Machine-learning estimates, not calculations

| crystal | theory | work of separation [J/m²] |
|---|---|---|
| CuTe(001) (Pmmn) on RuO2(100) (P42/mnm) | surrogate r²SCAN+rVV10 | 0.35 |
| P6/mmm ThNi2(10-11) on Fd-3m HfW2(110) | surrogate r²SCAN+rVV10 | 4.23 |
| Sr2GeSe4(100) (Ama2) on NaAlF4(010) (Cmcm) | surrogate r²SCAN+rVV10 | 0.43 |
| VH2(111) (Fm-3m) on NbP(103) (I41md) | surrogate r²SCAN+rVV10 | 2.14 |